Approximate values from a learned model for possibly hypothetical materials.

[ML-r2SCAN with HSE06's shift] amorphous Hf73Zr22Te5 oxide (remark: a learned potential made the glass; this method failed a lab check): predicted Eg (Tauc) = 4.85 eV
[ML-DFT-HSE06] SrZn2As2 (space group P-3m1, trigonal): E_form = -0.82 eV/atom